Values estimated by a neural network for known or invented materials (not calculations):

- NiSi(001) contact on InGaN₂(110) [wurtzite (10-10)]: ML-r²SCAN+rVV10 with HSE06 band edges (remark: this method failed a lab check) electron barrier -0.3 eV
- Bi(011̄2) contact on hexagonal MoTe₂(0001): ML-r²SCAN+rVV10 with HSE06 band edges (remark: this method failed a lab check) electron barrier 0.3 eV
- TiC(100) contact on Nb₂O₅(111): ML-r²SCAN+rVV10 with HSE06 band edges (remark: this method failed a lab check) electron barrier 0.8 eV
- WN(101̄0) contact on 4H SiC(112̄0): ML-r²SCAN+rVV10 with HSE06 band edges (remark: this method failed a lab check) electron barrier 1.4 eV
- ZrTe₂(0001) contact on Mg₂PN₃(100): ML-r²SCAN+rVV10 with HSE06 band edges (remark: this method failed a lab check) electron barrier 4.5 eV
- LiZn(110) contact on ZnO(112̄0): ML-r²SCAN+rVV10 with HSE06 band edges (remark: this method failed a lab check) electron barrier 0.1 eV
- Na(110) contact on YScO₃(001): ML-r²SCAN+rVV10 with HSE06 band edges (remark: this method failed a lab check) electron barrier 2.5 eV
- Pnma NiSi(001) on Ama2 Sr2SnS4(100): ML-r²SCAN+rVV10 with HSE06 band edges (remark: this method failed a lab check) electron barrier 0.9 eV
- SrTl(100) contact on CuPN₂(110), lattice match 3: ML-r²SCAN+rVV10 with HSE06 band edges (remark: this method failed a lab check) electron barrier 2.1 eV
- Mo₃Te₄(101̄1) contact on Sb₂Se₃(100): ML-r²SCAN+rVV10 with HSE06 band edges (remark: this method failed a lab check) electron barrier 0.6 eV
- CuSe₂(101) contact on monoclinic Al₂O₃(100): ML-r²SCAN+rVV10 with HSE06 band edges (remark: this method failed a lab check) electron barrier 4.0 eV
- Co₂MnSi(110) contact on Ba₃V₂O₈(0001): ML-r²SCAN+rVV10 with HSE06 band edges (remark: this method failed a lab check) electron barrier 2.1 eV